Surrogate-model predictions for real and hypothetical materials:

Ca2Cr5B4 (space group Pbam, orthorhombic) / ML-DFT-r2SCAN / bulk modulus B: 108 GPa
Mg3ZnS4 (space group P-43m), neutral S vacancy, S-rich / ML-r²SCAN+rVV10 / formation energy before relaxation: 4.95 eV